non-crystalline Si0.75Sc0.17Mg0.08O1.02N0.55 was studied in ML-r2SCAN (remark: a learned potential made the glass), where its per-atom formation energy equals -2.32 eV atom⁻¹.
Within ML-r²SCAN, quasi-harmonic to first order, monoclinic BSbO4 (P21/c) is found to have a r²SCAN orientation-averaged coefficient of linear thermal expansion at room temperature of 4.3 ×10⁻⁶ K⁻¹.
NaLiCa2Lu2Si2O8F4 (Fdd2) was studied in ML-PBE0, where its formation energy from the elements equals -3.35 eV atom⁻¹.
tetragonal La2Pd2Sn (P4/mbm) was studied in ML-r2SCAN, where its plasma energy equals 3.51 eV.
Within ML-r²SCAN+rVV10, LuTaO4(11-1) with a SrSn2As2(0001) overlayer (remark: this method failed a lab check) is found to have a work of separation W_sep of 0.38 J/m².
Within ML-r²SCAN+rVV10, K6TeSe2 (P-1) is found to have a G of 7.1 GPa.
The (0001) face of trigonal Y2InGa2 (P-3m1) was studied in ML-RPBE, where its RPBE-calculated adsorption energy E_ads for CH3 equals 0.58 eV.
Within ML-r²SCAN+rVV10, tetragonal CsNdO4 (P4/nbm) is found to have a G of 34.7 GPa.
Within ML-r²SCAN+rVV10, tetragonal Y6Mo3Os2N10Cl8 (P4mm) is found to have an estimated energy gap of 0.00 eV.
Within ML-HSE06, orthorhombic ScB2O4F (Pbca) is found to have an ε∞ of 2.70.
monoclinic Nb5Cu4O3 (P21/c) was studied in ML-r²SCAN+rVV10, where its G equals 88 GPa.
Within ML-r2SCAN, PbZrSe3 (Pm-3m) is found to have a mh* of 0.37 m_0.